Values estimated by a neural network:

According to ML-DFT (PBEsol), the (001) surface of Ti4MnCo3 (P4/mmm) has an E_surf of 2.6 J m⁻².

According to ML-r²SCAN+rVV10, a-Zr₀.₅₈Al₀.₃₅Ca₀.₀₇O₁.₀₀₉N₀.₄₉₇ (remark: a learned potential made the glass) has an elastic modulus (E) of 144 GPa.

According to ML-r²SCAN+rVV10, tetragonal magnesium beryllium telluride MgBe₃Te₄ (#115) has a mh* of 0.6 m0.

At the ML-r²SCAN+rVV10 level, trigonal actinium neptunium bismuth selenide AcNp₂BiSe₂ (#164) shows a modulus of rigidity of 34 GPa.

At the ML-r2SCAN meta-GGA level, rhombohedral Ba4 Ga16 Ir8 Mn3 Rh1 (#146) shows a bulk resistivity at room temperature of 105 μΩ cm.

At the ML-r2SCAN meta-GGA level, orthorhombic Ba2 Ga2 O17 Se1 Y6 (#46) shows an average linear thermal expansivity at T = 300 K of 9 ×10⁻⁶ K⁻¹.

At the ML-r²SCAN+rVV10 level, a (011̄5)-oriented trigonal potassium plutonium gold sulfide KPuAu₆S₄ surface (#164) shows a VBM depth below vacuum of 5.0 eV.

According to ML-r²SCAN+rVV10, bilayer Hf3Se2 (remark: this method failed a lab check) has a work of separation W_sep of 0.50 J m⁻².

At the ML-r2SCAN meta-GGA level, amorphous W60B19Zr7Si14 (remark: a learned potential made the glass) shows a ΔEf of 0.0 eV atom⁻¹.

At the ML-r²SCAN+rVV10 level, Fm-3m HfC(100) on R-3m GeSb2Te4(0001) (remark: this method failed a lab check) shows a W_sep of 0.5 J m⁻².

According to ML-HSE06 + spin-orbit coupling, the In₀.₅₆₂₅Ga₀.₄₃₇₅As₀.₀₆₂₅Sb₀.₉₃₇₅/Al₀.₅₆₂₅Ga₀.₄₃₇₅As₀.₅₆₂₅P₀.₄₃₇₅ interface on GaAs(001) (remark: this method failed a lab check) has a conduction band discontinuity ΔEc (positive if higher in the second layer) of 0.3 eV.

At the ML-HSE06 hybrid DFT level, Sr23GeMn4O32 (Cm) shows a predicted energy band gap of 2.5 eV.

According to ML-r²SCAN with HSE06 band edges, the point defect C_N in hexagonal yttrium gallium nitride YGa₃N₄ (#186) (remark: further charges may be stable) has a (0/-) defect level above the top of the valence band of 1.2 eV.

At the ML-r2SCAN meta-GGA level, Sc5Al2ZnNi4Ge5 (I4/mmm) shows a predicted energy band gap of 0.0 eV.

At the ML-r²SCAN with hybrid band edges level, amorphous Y0.6Mg0.4O1.3 on Ge (remark: a learned potential made the glass; this method failed a lab check) shows a conduction-edge offset (insulator relative to the semiconductor) of 2.5 eV.

At the ML-r2SCAN meta-GGA level, the (010) surface of Zn4CO (P21) shows an adsorption energy E_ads of H at the r2SCAN level of -0.2 eV.